compound & symmetry & theory & intrinsic resistivity at 300 K [uOhm cm] \\
\hline
AuCaMg$_2$ & Cmcm & ML-PBEsol with spin–orbit coupling & 15.5 \\
LaPb$_3$ & Pm-3m & ML-PBEsol & 25.0 \\
Ba$_2$Si$_2$SrV$_3$Zr$_5$ & P6$_3$/mcm & ML-r²SCAN & 117 \\
Pd$_3$PtSe$_4$ & P4$_2$/m & ML-r²SCAN & 56 \\
Ta6MoIrC2N2 & P2/m & ML-PBEsol & 33.9 \\
GaTeY & P-3m1 & ML-r²SCAN & 111 \\
W$_{10}$NbMn & P$\bar{6}$2m & ML-PBEsol & 11.0 \\
IrNi & R-3m & ML-PBEsol & 8.4 \\
Ca$_6$Os$_4$Rh$_3$Sr$_3$Ti$_5$ & P-4 & ML-r²SCAN & 65 \\
C$_4$GaV$_8$ & C2/m & ML-r²SCAN & 96 \\
Cr4N3 & P31m & ML-r²SCAN & 83 \\
CrTa$_5$ & P6$_3$/mmc & ML-PBEsol & 36.3 \\
Y6Mg23Co & Fm-3m & ML-r²SCAN & 68 \\
AsGa$_5$GeIr$_2$La$_4$ & P4mm & ML-r²SCAN & 74 \\
FeRh3Be16Ga4 & P-43m & ML-r²SCAN & 26.4 \\
AlBaSn$_3$ & I4mm & ML-PBEsol with spin–orbit coupling & 21.3 \\